ML estimates for known or invented materials (not simulated directly).

CsGaSn$_{3}$As$_{6}$ (space group No. 62) by ML-HSE06 -> estimated band gap E$_{g}$ 1.04 eV
RbYS$_{2}$ (space group No. 166), at 300 K by ML-r2SCAN+rVV10 -> k$_{L}$ (no isotope scattering) 4.9 W m-1 K-1
In$_{x}$Al$_{1-x}$As (x = 0.75)/GaP heterojunction grown on InP(001) by ML-HSE06 + SOC (remark: this method failed a lab check) -> valence-band offset (first layer minus the second layer) 0.00 eV
Sr2Cu2HfS5 (space group C2/m), (131) surface by ML-r2SCAN -> specific surface energy 0.47 J m⁻²
InGaAs$_{2}$ channel with an a-Si$_{0.7}$Nb$_{0.3}$O$_{2.15}$ dielectric by ML-r2SCAN with hybrid band edges (remark: a learned potential made the glass; this method failed a lab check) -> ΔE$_{c}$ (barrier for electrons) 2.54 eV
amorphous Sb55Ge8Se37 by ML-r2SCAN (remark: a learned potential made the glass) -> ε$_{s}$ 34.3
La$_{2}$Sc$_{4}$Te$_{2}$O$_{7}$ (space group No. 72) by ML-r2SCAN -> hole effective mass 0.54 m0
Mn$_{6}$Cr$_{3}$Sb$_{3}$As$_{3}$N$_{4}$(001) (space group No. 123) by an ML model of the study of adsorption in HSE06 (starting from r2SCAN's structures) -> OH adsorption energy (HSE06) 0.62 eV
In0.375Ga0.625As/Ge on AlAs(001) by ML-HSE06 + SOC (remark: this method failed a lab check) -> valence-band offset (first layer minus the second layer) -0.42 eV
Mo$_{3}$N$_{2}$ (space group No. 194) by ML-r2SCAN -> E$_{form}$ -0.40 eV atom⁻¹
Ba$_{4}$In$_{3}$Fe$_{8}$Ge$_{3}$N$_{2}$ (space group No. 15) by ML-r2SCAN -> unscreened plasma frequency 1.34 eV
Sn$_{0.51}$Si$_{0.27}$Zr$_{0.12}$Ga$_{0.1}$O$_{1.95}$ glass by ML-r2SCAN (remark: a learned potential made the glass) -> ε$_{s}$ 11.6
Fe(110)/SrF$_{2}$(110), lattice match 2 by ML-r2SCAN+rVV10 with HSE06 band edges (remark: this method failed a lab check) -> Φ$_{Bn}$ 2.78 eV
KAu$_{3}$Al$_{4}$Te$_{8}$ (space group No. 198) by ML-r2SCAN+rVV10 -> E$_{form}$ -0.47 eV atom⁻¹
a-HfO$_{2}$ with a crystalline Zr$_{3}$MoC$_{4}$ overlayer, interfacial oxygen 7 nm⁻² by ML-r2SCAN (remark: a learned potential made the glass; this method failed a lab check) -> effective gate work function φ$_{m}$,eff 3.89 eV
a-ZrO$_{2}$ with a crystalline TaTiC$_{2}$ overlayer, interfacial oxygen 2 nm⁻² by ML-r2SCAN (remark: a learned potential made the glass; this method failed a lab check) -> effective gate work function φ$_{m}$,eff 4.94 eV
Co$_{8}$Ni$_{23}$Ag (space group No. 123) by ML-r2SCAN -> estimated band gap E$_{g}$ 0.00 eV
Lu$_{2}$BeWO$_{7}$ (space group No. 2) by ML-HSE06 -> estimated band gap E$_{g}$ 4.45 eV
YTlO$_{3}$(121) (space group No. 62) by ML-r2SCAN -> specific surface energy 0.96 J m⁻²
monolayer PtSe2 on Td-MoTe2 by ML-r2SCAN+rVV10 -> unrelaxed W$_{sep}$ 0.28 J m⁻²
crystalline Ta3HfC4 on amorphous Al2O3 with 4.5 O/nm² between them by ML-r2SCAN (remark: a learned potential made the glass) -> rigid work of separation 2.55 J m⁻²
Ca2ScTcO6 (space group P21/c) by ML-r2SCAN (remark: without LO-TO splitting) -> highest-frequency Γ mode without LO–TO splitting 764 cm-1
ScI$_{3}$ (space group No. 148), vanadium atom occupying a Sc lattice site by ML-r2SCAN+rVV10 with HSE06 band edges (remark: further charges may be stable) -> acceptor level (0/−) above E$_{v}$ 1.51 eV
MgBe2Sc2Ti2O10 (space group P21/c) by ML-r2SCAN -> shear modulus G 95 GPa
NaCo(PO4)F (space group Pna21) by ML-r2SCAN+U -> estimated band gap E$_{g}$ 1.61 eV
TbHg(110)/BP(110) interface by ML-r2SCAN+rVV10 (remark: this method failed a lab check) -> ideal work of separation (W$_{sep}$) 2.30 J m⁻²
Au$_{7}$In$_{2}$Ga$_{2}$ (space group No. 12) by ML-r2SCAN -> estimated band gap E$_{g}$ 0.00 eV
Mg$_{0.56}$Hf$_{0.28}$Al$_{0.16}$O$_{1.36}$ glass by ML-r2SCAN with HSE06's shift (remark: a learned potential made the glass; this method failed a lab check) -> estimated optical gap E$_{opt}$ from Tauc extrapolation 5.41 eV
Ba2CeBiO6 (space group R-3) by ML-r2SCAN -> estimated band gap E$_{g}$ 0.22 eV
MgZn$_{2}$Se$_{3}$ (space group No. 9), Li atom occupying a Zn lattice site by ML-r2SCAN with HSE06 band edges (remark: further charges may be stable) -> acceptor level (0/−) above E$_{v}$ 0.38 eV
SnXe$_{3}$ClOF$_{13}$ (space group No. 2) by ML-r2SCAN+rVV10 -> shear modulus G 7.6 GPa
CaLuSi2 (space group P21/m) by ML-r2SCAN -> E$_{form}$ -0.70 eV atom⁻¹